Estimates, from a fitted model

Table. ML-estimated static dielectric constant.
LiP2Ag5CO6 is 10
CuAs4O11 (P-1) is 7.7
Li0.9Cu0.1Br is 9
Pt2N2O is 12
TaTiGaO6 (P4_2/mnm) is 40
Li2Al2Sb2O7 is 8
Na2Ca2Si2O7 (P6_122) is 8
HoTaNbO6 (Pnma) is 29
BiFeO5Pb is 30
barium erbium niobate is 38
NiTi(GdO3)2 is 25
CoTeReO6 is 12
ZnLa2MnO6 is 24
BeBiF5 is 12
Ca4Nb2O9 is 17
YTaMnO6 is 23
MnO6Sc2Zn is 19
Sr(HO)2 is 8
BiNbN2O9 is 19
K7Ga3W4O20 is 11
K2NiBr2N2O12 is 6.1
BaTi4Cu3O12 is 120
RbCl0.9O0.1 is 5.7
Na1.02Ag0.98MoO4 is 8